Rough figures, taken from calculations and perturbed at random

| crystal | space group | case | method | remark | activation energy for migration (in all three dimensions) [eV] |
|---|---|---|---|---|---|
| Si | Fd-3m | Te_Si + V_Si complex, q = 0, diamond-cubic, unpaired electrons: 2 | approximate HSE06 | If the spin changes on the way, to 0 unpaired electrons, the barrier in r2SCAN could be as low as 1.95 eV; If the spin changes on the way, to 0 unpaired electrons, the barrier in HSE06 could be as low as 1.97 eV | 1.96 |